Machine-learning estimates, not calculations

[ML-r2SCAN+rVV10] hexagonal TaB2 (10-11)/cubic HoNiSb (110) (remark: this method failed a lab check: work of separation): W_sep = 2.3 J/m^2
[ML-r2SCAN+rVV10] cubic NdSb (100)/orthorhombic Y3Ge5 (001): W_sep = 1 J/m^2
[ML-r2SCAN+rVV10] hexagonal Hf5Ge3 (0001)/rhombohedral NaLuS2 (0001) (remark: this method failed a lab check: work of separation): W_sep = 1.3 J/m^2
[ML-r2SCAN+rVV10] cubic LaPt2 (111)/trigonal ZrS2 (0001) (remark: this method failed a lab check: work of separation): W_sep = 1.6 J/m^2
[ML-r2SCAN+rVV10] Fm-3m Ac(111) on C2/c Cu6Sn5(100): W_sep = 2.1 J/m^2
[ML-r2SCAN+rVV10] orthorhombic ScGe (010)/rhombohedral NaRhO2 (10-14) (remark: this method failed a lab check: work of separation): W_sep = 2.3 J/m^2
[ML-r2SCAN+rVV10] orthorhombic Nb2C (100)/orthorhombic CsCuO (010) (remark: this method failed a lab check: work of separation): W_sep = 1.5 J/m^2
[ML-r2SCAN+rVV10] Pm-3m ZrRh3(110) on I-4 Ni3P(110): W_sep = 3.5 J/m^2
[ML-r2SCAN+rVV10] I4/mcm Mo5Si3(100) on I4/mcm Fe2B(101): W_sep = 4.4 J/m^2
[ML-r2SCAN+rVV10] interface between Re (0001) and O-terminated delafossite-structured PtCoO2 (0001) (remark: this method has passed no lab check, and failed one on pairs that react): W_sep = 3.8 J/m^2
[ML-r2SCAN+rVV10] monoclinic Ga2Se3 (010)/rhombohedral NaInS2 (10-14): W_sep = 0.5 J/m^2
[ML-r2SCAN+rVV10] Ce(111) on MoSi2(001) (molybdenum disilicide structure) (remark: this method has passed no lab check, and failed one on pairs that react): W_sep = 3.2 J/m^2
[ML-r2SCAN+rVV10] hexagonal Nb3S4 (10-10)/cubic Ir2P (110): W_sep = 2.1 J/m^2
[ML-r2SCAN+rVV10] cubic LaRu2 (100)/TaN (10-11) (P-62m): W_sep = 3.5 J/m^2
[ML-r2SCAN+rVV10] interface between Y (0001) and scheelite-structured CaMoO4 (001) (remark: this method failed a lab check: a work of adhesion's change between two substrates): W_sep = 2.6 J/m^2
[ML-r2SCAN+rVV10] tetragonal Sn (101)/hexagonal Ti2AlN (10-10): W_sep = 1.8 J/m^2
[ML-r2SCAN+rVV10] Fm-3m InTe(100) on P-3m1 Mg3Sb2(10-11) (remark: this method failed a lab check: work of separation): W_sep = 0.5 J/m^2
[ML-r2SCAN+rVV10] hexagonal Re (0001)/cubic V3Si (100): W_sep = 5.4 J/m^2
[ML-r2SCAN+rVV10] hexagonal VB2 (10-11)/hexagonal Zr (10-11): W_sep = 4.2 J/m^2
[ML-r2SCAN+rVV10] cubic CoGa (110)/cubic Ge (110) (remark: this method failed a lab check: work of separation): W_sep = 2.2 J/m^2
[ML-r2SCAN+rVV10] Fm-3m Ir2P(110) on P63/mmc BaNiO3(10-10) (remark: this method failed a lab check: work of separation): W_sep = 0.6 J/m^2
[ML-r2SCAN+rVV10] tetragonal RuO2 (100)/tetragonal TiGa3 (001): W_sep = 3.8 J/m^2
[ML-r2SCAN+rVV10] interface between Zn (0001) and B-terminated aluminium diboride-structured ScB2 (0001) (remark: this method has passed no lab check, and failed one on pairs that react): W_sep = 2.4 J/m^2
[ML-r2SCAN+rVV10] rhombohedral Y2C (0001)/orthorhombic Ru4Si3 (001): W_sep = 3.2 J/m^2